tetragonal ScZn4Ga8 (space group I4/mmm) was studied in ML-r²SCAN, where its lowest plasmon frequency equals 13.7 eV. Within ML-r²SCAN, orthorhombic Ca5Cd2 (space group Ibam) is found to have a lowest plasmon frequency of 9.2 eV. Sc8Mn5 (space group R-3m) was studied in ML-r²SCAN, where its lowest plasmon frequency equals 12.9 eV. Within ML-r2SCAN+rVV10, Sr6Sb3O2 (space group I4/mmm) is found to have a lowest plasmon frequency of 1.0 eV.